Estimates for ideal, clean interfaces

[ML-estimated r2SCAN+rVV10] I-42d CuGaSe2(101) on Fm-3m Na2O(111): work of separation = 0.4 J/m2
[ML-estimated r2SCAN+rVV10] Pnma PdSi(011) on P63/mmc PtSb(10-10): work of separation = 1.93 J/m2
[ML-estimated r2SCAN+rVV10] bcc V(100) deposited on hexagonal TaSi2(10-11): work of separation = 4.7 J/m2
[ML-estimated r2SCAN+rVV10] B2 TiTc(111) deposited on tetragonal HfH2(101): work of separation = 3.31 J/m2
[ML-estimated r2SCAN+rVV10] cubic YPt3(110) deposited on cubic YMg(100): work of separation = 4.41 J/m2
[ML-estimated r2SCAN+rVV10] bcc V(110) deposited on rhombohedral LiPb(10-11): work of separation = 2.38 J/m2
[ML-estimated r2SCAN+rVV10] orthorhombic ZrGe2(021) deposited on cubic LaPd3(110): work of separation = 2.91 J/m2
[ML-estimated r2SCAN+rVV10] Fd-3m LaPt2(111) on Fm-3m Ir(100): work of separation = 4.3 J/m2
[ML-estimated r2SCAN+rVV10] trigonal Ge2Sb2Te5(0001) deposited on hexagonal TlInS2(0001): work of separation = 0.25 J/m2
[ML-estimated r2SCAN+rVV10] orthorhombic ZrSi(010) deposited on trigonal Sb2Te(0001): work of separation = 0.89 J/m2
[ML-estimated r2SCAN+rVV10] orthorhombic Nb2B3(010) deposited on δ-Ni2Si(100): work of separation = 4.88 J/m2
[ML-estimated r2SCAN+rVV10] Ni(111) on PtSi(210) (MnP structure) (remark: this method has passed no lab check, and failed one on pairs that react): work of separation = 3.04 J/m2
[ML-estimated r2SCAN+rVV10] cubic Mg3NF3(100) deposited on orthorhombic Sr2In2O5(100): work of separation = 1.36 J/m2
[ML-estimated r2SCAN+rVV10] rutile IrO2(110) deposited on half-Heusler YNiSb(100) (remark: this method failed a lab check: work of separation): work of separation = 2.98 J/m2
[ML-estimated r2SCAN+rVV10] rhombohedral PtTe(0001) deposited on rhombohedral Sr2NI(0001) (remark: this method failed a lab check: work of separation): work of separation = 0.25 J/m2
[ML-estimated r2SCAN+rVV10] tetragonal AlInP2(100) [zincblende (110)] deposited on cubic Ba2MgWO6(100): work of separation = 1.1 J/m2
[ML-estimated r2SCAN+rVV10] trigonal IrGe4(10-11) deposited on emplectite BiCuS2(001) (remark: this method failed a lab check: work of separation): work of separation = 0.64 J/m2
[ML-estimated r2SCAN+rVV10] hexagonal MoN(10-10) deposited on tetragonal ThOTe(001) (remark: this method failed a lab check: work of separation): work of separation = 0.67 J/m2
[ML-estimated r2SCAN+rVV10] rutile IrO2(101) deposited on hexagonal CdSe(10-10) (remark: this method failed a lab check: work of separation): work of separation = 0.9 J/m2
[ML-estimated r2SCAN+rVV10] orthorhombic Cr3C2(001) deposited on tetragonal MgAs4(100) (remark: this method failed a lab check: work of separation): work of separation = 2.52 J/m2
[ML-estimated r2SCAN+rVV10] rock-salt HoAs(100) deposited on rhombohedral NaErS2(10-14) (remark: this method failed a lab check: work of separation): work of separation = 1.35 J/m2
[ML-estimated r2SCAN+rVV10] Pm-3m PrCd(100) on Fd-3m LuIr2(111): work of separation = 3.83 J/m2
[ML-estimated r2SCAN+rVV10] orthorhombic SrSnO3(010) deposited on orthorhombic Sb2Se3(100): work of separation = 0.44 J/m2
[ML-estimated r2SCAN+rVV10] orthorhombic Ag3Sn(001) deposited on tetragonal TeO2(101) (remark: this method failed a lab check: work of separation): work of separation = 0.53 J/m2